Neural-network predictions for real and hypothetical materials.

With ML-r²SCAN+rVV10 with HSE06 band edges, we obtain for Sb2Te3(0001) on a BaAgSb(0001) substrate a conduction-band offset (Sb2Te3 minus BaAgSb) of -1.04 eV.
With ML-r²SCAN, we obtain for SrLi2GeS4 (Pmm2) (for T = 300 K) a median lifetime of heat-carrying phonons of 8.9 ps.
With ML-r²SCAN, we obtain for V2Ga5Ge2Os2Rh2 (Pm) an ε_2 at 2 eV excluding the intraband (Drude) term of 20.4.
Calculations on NbMo3In2C2 (niobium molybdenum indium carbide) (Cmmm) with ML-r²SCAN yield an electronic DOS at the Fermi energy of 0.539 per eV per atom.